Formula & Space group & Theory & Electron band mass [m₀] \\
\hline
As3 Fr4 O20 P1 Ti4 & P2$_{1}$ & ML-r²SCAN & 9.8 \\
Cr1 Cs6 S3 Se6 V2 & R3m & ML-r2SCAN+rVV10 & 8.7 \\
Al1 Ba2 S5 Sb1 & Cmc2$_{1}$ & ML-r²SCAN & 0.70 \\
B15 Cu16 Se32 Tl1 & I$\bar{4}$ & ML-r²SCAN & 0.34 \\